Surrogate-model predictions

1. theta-Al2O3, Li on the Al site adjacent to Ga on the Al site: estimated HSE (remark: shallow levels aren't counted) E(0/+1) - E_VBM 0.48 eV
2. monoclinic HfO2, Mn at an interstitial site adjacent to a Hf vacancy defect: ML-predicted HSE (remark: shallow levels aren't counted) E(+2/+3) - E_VBM 1.33 eV